{"formula": "K4Ca2ThZrS8", "sg": "P2/m", "xc": "ML-DFT-HSE06", "predicted band gap [eV]": 2.80}